Neural-network predictions (not calculations).

Compound	Method	Remark	Result
amorphous Si–Se–S (37 at.% Si, 36 at.% Se and 27 at.% S)	ML-r2SCAN+D3	a learned potential made the glass	estimated gap without tail states 2.46 eV
amorphous Ga–Si–Te–Se (10 at.% Ga, 13 at.% Si, 9 at.% Te and 68 at.% Se)	ML-r2SCAN+D3	a learned potential made the glass	estimated gap without tail states 1.50 eV
amorphous Ge–Te–Se (22 at.% Ge, 57 at.% Te and 21 at.% Se)	ML-HSE06	a learned potential made the glass	estimated gap without tail states 1.48 eV
amorphous Ge–Si–S (17 at.% Ge, 19 at.% Si and 64 at.% S)	ML-r2SCAN+D3	a learned potential made the glass	estimated gap without tail states 2.56 eV
amorphous silicon yttrium lanthanum titanium oxide (Y/(Si+Y+La+Ti) = 0.2, La/(Si+Y+La+Ti) = 0.05, Ti/(Si+Y+La+Ti) = 0.05)	ML-HSE06	a learned potential made the glass	estimated gap with tail states 5.10 eV
amorphous Si–Te–S (23 at.% Si, 15 at.% Te and 62 at.% S)	ML-r2SCAN+D3	a learned potential made the glass	estimated gap without tail states 1.95 eV
amorphous Si15Ge8Ga77	ML-r2SCAN+D3	a learned potential made the glass	estimated gap without tail states 1.72 eV
amorphous As–Sb–Se–S (19 at.% As, 19 at.% Sb, 27 at.% Se and 35 at.% S)	ML-r2SCAN+D3	a learned potential made the glass	estimated gap without tail states 1.63 eV